Properties predicted by machine learning for possibly hypothetical materials:

When MgAu2GeS4 [P-42c, no. 112] is calculated with ML-r2SCAN+rVV10, the enthalpy of formation is -0.50 eV per atom.
We ran ML-hybrid DFT (HSE06) on Ga8SnGe3Te4 [C2/m, no. 12] and found that its enthalpy of formation is -0.20 eV per atom.